Every entry in this file is a machine-learned estimate of what the listed functional would return, not a calculated or measured result. Some random noise has been added.

Density functional theory with ML-r²SCAN puts the interfacial dopant segregation energy for interstitial sodium at the a-SiO$_{1.22}$N$_{0.52}$/Si (100) interface (remark: an idealized interface; a learned potential made the glass) at -3.48 eV.
Based on ML-r²SCAN, the segregation energy per atom (most stable interface position minus a position inside the semiconductor) for tellurium at a site normally held by Ge sitting between the a-Lu$_{0.8}$Nb$_{0.2}$O$_{1.7}$ film and the Ge (100) surface (remark: an idealized interface; a learned potential made the glass) is estimated at -0.91 eV.
Applied to the W_i defect located at the Si (100)/Ti (hcp) boundary (remark: an idealized interface), ML-r²SCAN gives the segregation energy (negative when the best interface site is more stable than a site inside the semiconductor) as about -3.6 eV.
Entry for the Na_i defect at the interface of Nb$_{3}$Ir on Si (111) (remark: an idealized interface): ML-r²SCAN segregation energy (negative when the best interface site is more stable than a site inside the semiconductor) = -1.7 eV.
Estimated interfacial dopant segregation energy for an extra molybdenum atom between lattice sites at an interface site in the Sr$_{5}$Ge$_{3}$ (relaxed from COD 8101451)/SiGe (100) stack (remark: an idealized interface) (ML-r²SCAN): -1.24 eV.
The ML-r²SCAN number for the interface segregation energy (lowest-energy interface site minus semiconductor bulk site) of an extra niobium atom between lattice sites at the Si (100) face beneath a layer of Y$_{2}$C (relaxed from COD 1531888) (remark: an idealized interface) is -2.1 eV.
For gallium substituting for Si at the interface between Ga and Si (110) (remark: an idealized interface), ML-r²SCAN gives the interfacial dopant segregation energy as about -0.6 eV.
If ML-r²SCAN is used for a single selenium atom replacing Si at the interface of LaGe on SiGe (100) (remark: an idealized interface), the resulting minimum segregation energy (interface minus semiconductor interior, at the most favourable site) is -1.4 eV.
